Surrogate-model predictions for possibly hypothetical materials (not first-principles results).

When the GaP/Cd0.125Mg0.875S heterojunction on GaAs(001) is calculated with ML-HSE06 + SOC (remark: this method failed a lab check), the barrier height for holes going from GaP to Cd0.125Mg0.875S is 2.02 eV. When Cd5Zr3Ti2O15 in Cm, no. 8 is calculated with ML-r²SCAN, the effective hole mass is 2.92 m₀.